Estimates, from a fitted model

ML-estimated formation enthalpy [eV/atom]:
HfZr$_{2}$I$_{6}$Br, -1.11
CsAsS$_{3}$, -0.66
Li$_{8}$Sn$_{3}$, -0.37
TlAgS$_{2}$, -0.19
Pd$_{2}$As$_{5}$FeO$_{12}$, -1.28
AuBiF6, -1.65
Te$_{6}$I$_{2}$O$_{11}$, -1.00
Ni$_{4}$Rh, -0.02
Ni$_{2}$Sb, -0.23
ScRu$_{3}$, -0.22
Ga5Rh3, -0.61
LaMn2, -0.03
HfCu$_{2}$, -0.18
Nb$_{4}$C$_{5}$, -0.59
Ag6AsO5Br (space group F-43m), -0.59
Ga$_{1.71}$Sc$_{0.29}$O$_{3}$, -2.51
La$_{3}$B$_{5}$O$_{12}$, -3.26
KIF4, -2.00
KReWO$_{7}$, -1.96
Zn5IrSeS6, -0.83
Rb$_{2}$LaAgF$_{6}$, -3.13
K3Ho2As2N3O17, -1.68
Li$_{14.778}$Si$_{4}$Te$_{1.642}$, -0.49
IF, -0.87
Zr$_{1.03}$Se$_{0.2}$S$_{1.8}$, -1.74
SrPt, -0.76
Gd4Bi3, -0.97
As$_{3}$Cu$_{2}$, -0.06
BaTiI$_{2}$Br$_{4}$, -1.62
NaMoN$_{2}$, -0.60
H$_{9}$InN$_{3}$F$_{3}$, -0.96
V$_{2}$S$_{17}$ (space group R$\bar{3}$m), -0.34